compound & functional & remark & static relative permittivity ε_r \\
\hline
amorphous titanium aluminum barium oxide (Ti0.66Al0.2Ba0.14O1.76) & ML-DFT (r2SCAN) & a learned potential made the glass & 20.6 \\
amorphous aluminum silicon zirconium oxide (Al0.6Si0.31Zr0.09O1.7) & ML-DFT (r2SCAN) & a learned potential made the glass & 7.7 \\
amorphous Sr41.1Ca13O29.9N16.1 & ML-DFT (r2SCAN) & a learned potential made the glass & 15.9 \\
amorphous aluminum titanium hafnium tungsten oxide (Al0.38Ti0.24Hf0.22W0.16O1.97) & ML-DFT (r2SCAN) & a learned potential made the glass & 14.5 \\
amorphous B51W29N20 at 2.203 g/cm³ & ML-DFT (r2SCAN) & a learned potential made the glass & 14.5 \\
amorphous boron hafnium silicon gallium oxide (B0.55Hf0.18Si0.15Ga0.12O1.665) & ML-DFT (r2SCAN) & a learned potential made the glass & 6.34 \\
amorphous gallium germanium hafnium oxide (Ga0.73Ge0.18Hf0.09O1.635) & ML-DFT (r2SCAN) & a learned potential made the glass & 11.4 \\
amorphous S13Sb22Se65 & ML-DFT (r2SCAN) & a learned potential made the glass & 17.4 \\
amorphous Ge-As-Se (30 at.% As and 26 at.% Se, balance Ge) & ML-DFT (r2SCAN) & a learned potential made the glass & 20.1 \\
amorphous Cu69Y31 oxide & ML-DFT (r2SCAN) & a learned potential made the glass & 15.6 \\
amorphous In63Ir37 oxynitride with 32% N & ML-DFT (r2SCAN) & a learned potential made the glass & 19.9 \\
amorphous As30Sb28S42 & ML-DFT (r2SCAN) & a learned potential made the glass & 17.6 \\